ML-r2SCAN predicts that Ba2PdCuAl6 [R-3m] has a bare plasma frequency ω_pl of 2.97 eV.
ML-r2SCAN+rVV10 gives Cs2Na4NbP4 [No. 160] a bare plasma frequency ω_pl of 1.11 eV.
ML-r2SCAN gives Zr2Fe6TePt3 [P4/mmm] a bare plasma frequency ω_pl of 3.25 eV.
ML-r2SCAN gives Hf2PdZnN [No. 129] a bare plasma frequency ω_pl of 4.12 eV.
ML-r2SCAN gives Ti6NiPd [No. 210] a bare plasma frequency ω_pl of 1.79 eV.
ML-r2SCAN gives SrGd3Co [No. 221] a bare plasma frequency ω_pl of 2.28 eV.
ML-r2SCAN gives BaAg2Zn5 [No. 71] a bare plasma frequency ω_pl of 5.37 eV.
ML-r2SCAN predicts that Ti12Fe6Mo3Pt2 [No. 129] has a bare plasma frequency ω_pl of 3.17 eV.
ML-r2SCAN gives La6Rh20P13 [I41md] a bare plasma frequency ω_pl of 2.00 eV.
ML-r2SCAN gives Mn7V8GaSi2Ge7 [P2/m] a bare plasma frequency ω_pl of 2.14 eV.
ML-r2SCAN gives Ca2LaAu3 [No. 11] a bare plasma frequency ω_pl of 3.12 eV.
ML-r2SCAN gives LiTi2Ir3 [No. 164] a bare plasma frequency ω_pl of 1.80 eV.
ML-r2SCAN predicts that O2SiAu [P21/m] has a bare plasma frequency ω_pl of 3.51 eV.
ML-r2SCAN predicts that YSc6Fe8Sn9 [No. 25] has a bare plasma frequency ω_pl of 1.84 eV.
ML-r2SCAN predicts that Sr3TaV6As6P [No. 139] has a bare plasma frequency ω_pl of 2.35 eV.
ML-r2SCAN predicts that Ba4LaTa3O12 [No. 229] has a bare plasma frequency ω_pl of 2.68 eV.